Machine-learning estimates, not calculations

Pbam Ru5Si3(110) on Fm-3m ScAs(100); ML-r2SCAN+rVV10; interface separation energy: 2.92 J m⁻²
Pnma TiSi(001) on P4/mmm FePt(001); ML-r2SCAN+rVV10; interface separation energy: 4.2 J m⁻²
CuAl(10-1)/TeO₃(0001) junction; ML-r2SCAN+rVV10 (remark: this method failed a lab check: work of separation); interface separation energy: 4.83 J m⁻²
CoAl₂O₄(111)/WSe₂(0001) junction; ML-r2SCAN+rVV10; interface separation energy: 0.34 J m⁻²
Al(100)/ThP(100) junction; ML-r2SCAN+rVV10; interface separation energy: 1.37 J m⁻²
Ti₂AlC(0001)/cubic SrZrO₃(100) junction; ML-r2SCAN+rVV10 (remark: this method failed a lab check: work of separation); interface separation energy: 2.04 J m⁻²
Nb(100)/Cu₂ZnSiTe₄(110) junction; ML-r2SCAN+rVV10 (remark: this method failed a lab check: work of separation); interface separation energy: 2.86 J m⁻²
MoB₂(01-12)/Th(111) junction; ML-r2SCAN+rVV10; interface separation energy: 3.58 J m⁻²